Machine-learning estimates, not calculations

Ni3B(011) (Pnma)/YRh2(100) (Fd-3m); ML-estimated r²SCAN+rVV10; work of interfacial separation 3.5 J/m2
NbSe2(0001) (P6_3/mmc)/Nb3Ge(100) (Pm-3n); ML-estimated r²SCAN+rVV10; work of interfacial separation 2.2 J/m2